Calculated results with some random noise added

crystal, symmetry, system, method, remark, result
o-HfO2, "Pca2_1, No. 29", fluorine–nitrogen defect pair (F_O–N_O), approximate DFT-HSE06, -, pairing energy (energy released on pairing) for (F_O-N_O)²⁺ formed from F_O⁺ + N_O⁺ 0.27 eV
cubic SiC, "F-43m, No. 216", "phosphorus hopping between interstitial positions, 3C, charge state +3", approximate DFT-HSE06, "In r2SCAN a form with the displaced host atom further from the guest, or the host further rearranged, lies up to 0.5 eV below the lowest compact form", energy barrier for three-dimensional migration 2.19 eV
2H-MoS2, "P6_3/mmc, No. 194", rhenium–vacancy defect pair (Re_Mo–v_Mo), approximate DFT-HSE06, the donor level of Re_Mo is probably too deep, pairing energy (energy released on pairing) for (Re_Mo-v_Mo)⁰ formed from Re_Mo⁺ + v_Mo⁻ 0.8 eV
GaN, -, arsenic–cadmium defect pair (As_N–Cd_Ga), approximate DFT-HSE06, As_N–Cd_Ga can rearrange into a lower defect, pairing energy (energy released on pairing) for (As_N-Cd_Ga)⁺ formed from As_N⁺ + Cd_Ga⁰ 0.82 eV
β-Ga2O3, -, nitrogen–lithium defect pair (N_O–Li_i), approximate DFT-HSE06, -, pairing energy (energy released on pairing) for (N_O-Li_i)⁺ formed from N_O⁰ + Li_i⁺ 0.21 eV
cubic CaF2, "Fm-3m, No. 225", "boron hopping between interstitial positions, fluorite-type, charge state +3", approximate DFT-HSE06, "1 of the search's elastic bands or relaxations gave no result, which could hide a lower path", energy barrier for three-dimensional migration 0.93 eV
sapphire (Al2O3), -, gallium–hydrogen defect pair (Ga_Al–H_i), approximate DFT-HSE06, -, pairing energy (energy released on pairing) for (Ga_Al-H_i)⁺ formed from Ga_Al⁰ + H_i⁺ -0.25 eV
monoclinic HfZrO4, "Pc, No. 7", "cobalt hopping between interstitial positions, ordered ferroelectric, charge state +3", approximate DFT-r2SCAN, "At the highest saddle the closed shell isn't the lowest electronic state; If the spin changes on the way, to 2 unpaired electrons, the barrier in r2SCAN in the smaller cell could be as low as 3.18 eV; If the spin changes on the way, to 4 unpaired electrons, the barrier in r2SCAN could be as low as 2.86 eV; If the spin changes on the way, to 4 unpaired electrons, the barrier in HSE06 could be as low as 2.88 eV", migration barrier along [1 0 0] 3.49 eV